Fm-3m PbS(110) on P-3m1 Er2O2Se(0001) by ML-r²SCAN+rVV10 with HSE06 band edges (remark: 4f levels left out) => valence band offset (PbS relative to Er2O2Se) 0.18 eV
film of tetragonal BaSrTi2O6(100) [perovskite (110)] on monoclinic LaTaO4(100) by ML-r²SCAN+rVV10 (remark: this method failed a lab check) => work of separation 1.25 J/m2